Estimates from a network trained on simulations for real and hypothetical materials (not calculations).

When amorphous N77H23 at 2.671 g/cm³ is calculated with ML-r²SCAN+rVV10 (remark: a learned potential made the glass), the formation energy is 0.12 eV per atom. When the (110) face of tetragonal Pd3SiSe2 (No. 113) is calculated with ML-DFT-r2SCAN, the work function φ is 5.13 eV. When amorphous Sc0.9Ti0.1O1.55 on InGaSb2 is calculated with ML-r²SCAN with hybrid band edges (remark: a learned potential made the glass; this method failed a lab check), the electron barrier from InGaSb2 into Sc0.9Ti0.1O1.55 is 2.66 eV. When Sr migration by the interstitial mechanism in Sr3SnO (Pm-3m) (charge: 2, path: the easiest) is calculated with ML-r²SCAN on a learned potential's paths, the barrier height for migration is 0.24 eV. We ran ML-HSE06 + SOC on the GaAs1−xPx (x = 0.0625)–In0.9375Ga0.0625As0.1875P0.8125 heterointerface, coherently strained to (001)-oriented In0.125Ga0.875P (remark: this method failed a lab check) and found that its electron barrier from GaAs0.9375P0.0625 into In0.9375Ga0.0625As0.1875P0.8125 is -0.43 eV. We ran ML-r²SCAN+U on the (001) face of triclinic W12NbSc7O48 (No. 1) (from the bulk band edges) and found that its ionization potential is 5.35 eV. We ran ML-r²SCAN with HSE06 band edges on Na_Mg in monoclinic MgNa2Ge5O12 (No. 13) (in the growth regime where the defect forms most readily) (remark: further charges may be stable) and found that its ΔH_f (E_F = E_VBM + E_g/2) is 1.32 eV. When tetragonal BeZnO2 (No. 122) is calculated with ML-DFT-r2SCAN, the hole effective mass m_h* is 1.72 m₀. We ran ML-DFT-r2SCAN on largely disordered CrHf deposited on Al2O3, interfacial oxygen 2 nm⁻² (remark: a learned potential made the glass) and found that its work of separation W_sep without relaxation is 3.74 J/m^2. When rhombohedral Pt4BaP6 (No. 148) is calculated with ML-DFT-r2SCAN, the formation energy from the elements is -0.91 eV per atom. We ran ML-r²SCAN+rVV10 on Ir(111) on KMgF3(110) (cubic perovskite structure) (remark: this method failed a lab check) and found that its ideal work of separation is 0.56 J/m^2. We ran ML-r²SCAN with hybrid band edges on P0.6Al0.4B2.1 on a 4H-SiC substrate (remark: a learned potential made the glass; this method failed a lab check) and found that its electron barrier from 4H-SiC into P0.6Al0.4B2.1 is 0.51 eV.